Estimated by a model fitted to DFT

crystal  space group  case  method  remark  result
2H-WSe2  P63/mmc  Zn on the W sublattice and Re occupying one W site on neighbouring sites  ML-HSE06  shallow levels aren't counted  energy of the 0/-1 transition above the valence band top 0.31 eV
2H-AlN  -  Ba_Al substitution paired with Sc replacing an Al atom  estimated HSE06  shallow levels aren't counted  0/-1 thermodynamic level (from VBM) 1.6 eV
monoclinic HfO2  P21/c  Be on the Hf sublattice immediately neighbouring Ca at a site normally held by Hf  surrogate HSE06  shallow levels aren't counted  position of the -2/-4 level above the VBM 2.29 eV
bixbyite In2O3  Ia-3  Sc-on-In substitution in the first coordination shell of interstitial Fe  ML-estimated HSE06  shallow levels aren't counted  +3/+2 thermodynamic level (from VBM) 0.86 eV